ML estimates (not calculations):

ML-HSE06 + spin-orbit coupling run on In0.25Ga0.75P/AlAs on GaAs(110) (remark: this method failed a lab check) finished: hole barrier from the first layer into the second = 0.15 eV
ML-r2SCAN+rVV10 run on Pnma CoB(110) on P4/mmm TiAl(110) (remark: this method failed a lab check) finished: work of separation = 4.52 J/m²